Calculated results with some random noise added

Crystal, Symmetry, System, Functional, Remark, Result
diamond cubic Si, -, B–Se defect pair (B_{Si}–Se_{Si}), approximate DFT-HSE06, at or just beyond a band edge in HSE06, transition level above valence band (0/-1) 0.89 eV
alpha-Al2O3, -, Li substitutional on Al, approximate DFT-HSE06, -, transition level above valence band (-1/-2) 1.37 eV
alpha-GaN, -, Al–C defect pair (Al_{Ga}–C_{N}), approximate DFT-HSE06, -, transition level above valence band (+3/0) -0.22 eV
HfO2, Pca21, Zr on Hf's site next to a vacancy of O, approximate DFT-HSE06, -, transition level above valence band (-1/-2) 5.52 eV
h-BN, -, N–vacancy defect pair (N_{B}–Va_{B}), approximate DFT-HSE06, -, transition level above valence band (0/-1) 2.88 eV
cubic CaF2, Fm-3m, vacancy–F defect pair (Va_{Ca}–F_{i}), approximate DFT-HSE06, the host may rearrange around v_Ca–F_i(+2); the host may rearrange around v_Ca–F_i(+1), transition level above valence band (+2/+1) 0.75 eV
monoclinic HfZrO4, Pc, "Sc–Ti defect pair (Sc_{Hf}–Ti_{Hf}), atomically ordered alloy", approximate DFT-HSE06, -, transition level above valence band (-2/-3) 5.56 eV
4H-SiC, P6_3mc, P–vacancy defect pair (P_{C}–Va_{Si}), approximate DFT-HSE06, P_C–v_Si(0) can rearrange into a lower defect; P_C–v_Si(-1) can rearrange into a lower defect; P_C–v_Si can rearrange into a lower defect, transition level above valence band (0/-1) 1.29 eV